However they are worded, all statements below give machine-learned estimates of the named method's results, not calculations or measurements. Some random noise has been added.

The surrogate HSE06 data give the binding energy (separated minus paired, all defects neutral) for the nearest-neighbour configuration of the Se_O substitutional defect and interstitial Zn in bixbyite In2O3 as 0.2 eV.
Applied to one Ni atom in an interstitial position adjacent to interstitial Cr in Sc2O3, surrogate HSE06 gives the binding energy (cost of moving the two defects far apart, all species neutral) as 1.1 eV.
The entry for an interstitial Sc atom and interstitial Ag in adjacent positions in the GaSb lattice records the surrogate HSE06 neutral binding energy (referenced to the two isolated neutral defects, positive if pairing is favoured) as 0.4 eV.
The predicted binding energy (energy released when two neutral defects form a neutral pair) for orthorhombic Si2N2O with interstitial Li sitting right next to substitutional Ge on the N site, using surrogate HSE06, is about 4.3 eV.
In the case of Ge on the Zr sublattice and an empty O lattice site side by side in Hf0.5Zr0.5O2 in hafnia's polar orthorhombic form, with Hf and Zr in alternate (001) planes, the binding energy (energy released when two neutral defects form a neutral pair) from surrogate HSE06 is 0.5 eV.
For HfSiO4 containing substitutional W on the Si site and substitutional As on the Si site as nearest neighbours, surrogate HSE06 gives the neutral binding energy (referenced to the two isolated neutral defects, positive if pairing is favoured) as 4.3 eV.
In this work, the complex binding energy (sum of the two neutral formation energies minus that of the neutral pair) for the nearest-neighbour pair of the Ge-on-Sn substitution and the Sn vacancy in SnO2 at the surrogate HSE06 level is about -0.02 eV.
We report the surrogate HSE06 association energy (energy released on pairing, with all species neutral) for GaSb with an interstitial Cu atom sitting right next to the Hf interstitial as 0.38 eV.
For the pair binding energy (energy of the isolated neutral defects minus that of the neutral pair) for the 1NN complex of a single Cu atom replacing In with Na on the In sublattice in bixbyite In2O3, the surrogate HSE06 value is about 0.7 eV.
For a system consisting of the 1NN complex of an extra F atom between lattice sites with Sb substituting for Ga in β-Ga2O3 (remark: all defects neutral), the surrogate HSE06 pair binding energy is about 3.70 eV.
For reference, the surrogate HSE06 neutral binding energy (referenced to the two isolated neutral defects, positive if pairing is favoured) for the nearest-neighbour pair of an extra Pt atom between lattice sites and a single Cu atom replacing Y in bixbyite Y2O3 is 5.9 eV.
Surrogate HSE06 | the nearest-neighbour pair of the As_Ga substitutional defect and one As atom in place of a host O atom in InGaZnO4 (P2/m) | pair binding energy (neutral charge states, negative if unbound) | about 2.2 eV
Density functional theory with surrogate HSE06 puts the defect-pair binding energy for bulk 2H-WSe2 with substitutional Sb on the W site sitting right next to one O atom in an interstitial position (remark: all defects neutral) at 0.6 eV.
Evaluating the pairing energy (isolated neutral defects minus neutral pair, positive if bound) for the Y-on-Ga substitution in the first coordination shell of a single Te atom replacing As in InGaAs2 with surrogate HSE06 gives 0.7 eV.
For the O monovacancy adjacent to As occupying one O site in tetragonal SrTiO3 (remark: all defects neutral), we find the surrogate HSE06 pair binding energy to be 3.6 eV.
Going by surrogate HSE06, the neutral binding energy (referenced to the two isolated neutral defects, positive if pairing is favoured) for the first-neighbour pair formed by a single Sc atom replacing Hf and the Zn_i defect in hafnon, HfSiO4 should be 6.6 eV.
We consider the nearest-neighbour pair of an added N atom on top of the layer and a single H adatom in monolayer WSe2 (remark: all defects neutral), for which the surrogate HSE06 pair binding energy is 1.5 eV.
